A fitted model's guesses for materials that may not exist (not first-principles results).

Compound, Symmetry, Case, Functional, Result
SrMn8AgN5, "I4mm, #107", (015) slab, ML-RPBE, adsorption energy of N by RPBE -0.47 eV
Y2Au2Sn, "P4/mbm, #127", (111) slab, an ML model of the study of adsorption in HSE06 (starting from r2SCAN+rVV10's structures), adsorption energy of S by HSE06 -2.24 eV
BaZrO3, "R3m, #160", (10-17) slab, an ML model of the study of adsorption in HSE06+D4 (starting from r2SCAN's structures), adsorption energy of OH by HSE06+D4 0.74 eV
Ti3In2, "R-3m, #166", (10-14) slab, ML-r²SCAN, adsorption energy of H by r2SCAN -1.16 eV
Zr4Au2C3, R-3m, (0001) surface, ML-RPBE, adsorption energy of CO by RPBE -0.31 eV
ZnPdGaO4, "C2/m, #12", (20-1) slab, an ML model of the study of adsorption in HSE06 (starting from r2SCAN's structures), adsorption energy of H by HSE06 -1.20 eV
V2BiCo3, P63/mmc, (10-10) surface, ML-RPBE, adsorption energy of OH by RPBE -0.96 eV
Ca4IrPt3Au12, "Cmcm, #63", (130) slab, ML-RPBE, adsorption energy of N by RPBE 0.52 eV